Surrogate-model predictions

We ran ML-HSE06 hybrid DFT on the Li-Cd pair (LiSi–CdSi) in 3C-SiC (remark: shallow levels aren't counted) and found that its (+/0) level's depth below the conduction band minimum is 2.14 eV.
We ran ML-predicted HSE06 hybrid DFT on the complex formed by vanadium at an interstitial site and Li at an interstitial site in m-HfO<sub>2</sub> and found that its binding energy (neutral defects, energy released on pairing) is 1.1 eV.